ML estimates for materials that may not exist:

crystal	symmetry	system	method	ionisation energy [eV]
LaAl4C3N	Cm	(021) surface, from the bulk band edges	ML-HSE	3.79
EuGdB5SO10F4	P21/m	(10-1) surface, from the bulk band edges	ML-HSE	5.88
CaV(PO4)2(11-1)	C2/m	from the bulk band edges	ML-HSE	8.57
Fr6Te2Se(103)	Immm	from the bulk band edges	ML-HSE	3.28